Surrogate-model predictions

cubic GeTe(111)/orthorhombic Cu2ZnSiS4(010)
functional: ML-estimated r2SCAN+rVV10
work of separation: 0.4 J/m²

cubic ZrW2(111)/tetragonal CoPt(101)
functional: ML-estimated r2SCAN+rVV10
work of separation: 5.28 J/m²

hexagonal Ru(10-10)/hexagonal CdSe(10-10)
functional: ML-estimated r2SCAN+rVV10
remark: this method failed a lab check: work of separation
work of separation: 2.06 J/m²

cubic VIr3(111)/tetragonal TaP(001)
functional: ML-estimated r2SCAN+rVV10
work of separation: 5.69 J/m²

cubic Bi4Ge3O12(110)/cubic CeO2(110)
functional: ML-estimated r2SCAN+rVV10
work of separation: 1.29 J/m²

HfSi2(101) (C49 structure) with an Ag(001) overlayer
functional: ML-estimated r2SCAN+rVV10
remark: this method has passed no lab check, and failed one on pairs that react
work of separation: 1.97 J/m²

tetragonal ZrO2(100)/orthorhombic Na2PtO2(001)
functional: ML-estimated r2SCAN+rVV10
work of separation: 1.17 J/m²

monoclinic TaAs2(10-1)/tetragonal Ta3B2(110)
functional: ML-estimated r2SCAN+rVV10
work of separation: 3.92 J/m²

Fm-3m ScSe(100) on Pnma AlO2H(100)
functional: ML-estimated r2SCAN+rVV10
remark: this method failed a lab check: work of separation
work of separation: 0.35 J/m²

HfO2(001) [Pbca]/orthorhombic BaBr2(100)
functional: ML-estimated r2SCAN+rVV10
work of separation: 0.83 J/m²

tetragonal NbTe4(100)/rhombohedral Sr2NBr(0001)
functional: ML-estimated r2SCAN+rVV10
remark: this method failed a lab check: work of separation
work of separation: 0.21 J/m²

tetragonal Gd2BiO2(101)/orthorhombic W2C(101)
functional: ML-estimated r2SCAN+rVV10
work of separation: 2.82 J/m²

Fm-3m Ni(100) on P-3m1 CaMg2N2(10-11)
functional: ML-estimated r2SCAN+rVV10
remark: this method failed a lab check: work of separation
work of separation: 1.25 J/m²

hexagonal NbSe2(0001)/orthorhombic Sr3As4(010)
functional: ML-estimated r2SCAN+rVV10
remark: this method failed a lab check: work of separation
work of separation: 0.75 J/m²

hexagonal Ti2InN(0001)/monoclinic Al2Ge2O7(11-1)
functional: ML-estimated r2SCAN+rVV10
remark: this method failed a lab check: work of separation
work of separation: 2.94 J/m²

I-4 Ni3P(110) on P42/mnm TiO2(110)
functional: ML-estimated r2SCAN+rVV10
remark: this method failed a lab check: work of separation
work of separation: 0.75 J/m²